Rough figures, taken from calculations and perturbed at random

polar orthorhombic HfO2, nearest-neighbour pair of one C atom in place of a host O atom and F on the O sublattice; approximate HSE06 (remark: the host may rearrange around C_O–F_O(+7); C_O–F_O(+7) may not be converged; the host may rearrange around C_O(+6); C_O(+6) may not be converged); binding energy when E_F lies at the host's own trapped hole's level -1.86 eV